Estimates from a network trained on simulations for possibly hypothetical materials

CsSnCl5 in Imma by ML-DFT (r2SCAN) → energy of formation -1.6 eV per atom
PbBr2F8 in I-4 by ML-hybrid DFT (HSE06) → electronic permittivity 2.7
KNaGa2H8 in R-3m, Ba replacing K by ML-hybrid DFT (HSE06) (remark: further charges may be stable) → transition level above valence band (+1/0) 5.4 eV
Ag8Ge12Te5Se15 in P1, Se vacancy by ML-r2SCAN+rVV10 with HSE06 band edges (remark: further charges may be stable) → transition level above valence band (0/-1) 0.6 eV
Y3V2Co2Cu12Ni4 in Fm-3m by ML-DFT (r2SCAN) → predicted band gap 0.0 eV
amorphous As25Sb22S53 by ML-r2SCAN+D3 (remark: a learned potential made the glass) → predicted gap without tail states 1.8 eV
Pmmn Cu3Sn(100)/Pnma Zr3N4(100) contact by ML-r2SCAN+rVV10 with HSE06 band edges (remark: this method failed a lab check) → electron barrier 0.3 eV
Y2AcN2 in P4/nmm by ML-DFT (r2SCAN) → energy of formation -1.4 eV per atom
Hf6ScN8 (212) surface in P-1 by an ML model of the study of adsorption in HSE06 (starting from r2SCAN's structures) → adsorption energy of CO by HSE06 -1.0 eV
interface of Ga0.4375In0.5625As with In0.125Al0.4375Ga0.4375Sb on a (001) GaAs substrate by ML-HSE06 + SOC (remark: this method failed a lab check) → electron barrier from the first layer into the second 0.5 eV
Sc2H2BrCl3 in P3m1 by ML-r2SCAN+rVV10 → energy of formation -1.8 eV per atom
amorphous Si0.55Li0.3W0.15O1.7 by ML-r2SCAN+rVV10 (remark: a learned potential made the glass) → density 3.2 g/cm³
Ca2PdO4 in Pbam by ML-hybrid DFT (HSE06) → electronic permittivity 5.0
YbNiSi2 in Immm by ML-DFT (r2SCAN) → predicted band gap 0.0 eV
MgZrSe3 in P6_3/mmc by ML-r2SCAN+rVV10 → shear modulus 19 GPa
Mg2Zr3Se8 in Pmma by ML-r2SCANh → static permittivity 22